Surrogate-model predictions

With surrogate HSE06, we obtain for In on the Al sublattice as a nearest neighbour of one Ti atom in place of a host Al atom in α-Al2O3 a binding energy (positive if they attract) (In_Al(0) + Ti_Al(+1) → In_Al–Ti_Al(+1)) of 0.07 eV.
With ML-estimated HSE06, we obtain for the nearest-neighbour pair of substitutional Te on the C site and the Be-on-Si substitution in 3C-SiC (F-43m) a binding energy for E_F pinned at the conduction band's bottom of 3.3 eV.
Calculations on Ag on Hf's site next to C on Hf's site in polar orthorhombic HfO2 with ML-estimated HSE06 yield a binding energy for all-neutral constituents of 1.54 eV.
Calculations on the C_O-Sr_Si pair in α-quartz SiO2 with estimated HSE06 yield a fixed-charge binding energy (q = -1) of 2.9 eV.
Calculations on Cl substituting for O directly beside Y substituting for Sc in bixbyite Sc2O3 with surrogate HSE06 yield a complex binding energy, Cl_O(+3) + Y_Sc(0) → Cl_O–Y_Sc(+3) of 0.18 eV.
Calculations on an interstitial Fe atom next to the H_i defect in silicon with estimated HSE06 yield a binding energy (attraction positive) for Fe_i(+1) + H_i(-1) → Fe_i–H_i(0) of 1.53 eV.